Surrogate-model predictions for possibly hypothetical materials.

[ML-DFT (r2SCAN)] Rh2CrGe [Fm-3m], (110) surface: adsorption energy of H by r2SCAN = -0.7 eV
[an ML model of the study of adsorption in HSE06 (starting from r2SCAN+rVV10's structures)] Pd3Ga11InZn2Zr3 [Cm, No. 8], (241) face: adsorption energy of S by HSE06 = -1.8 eV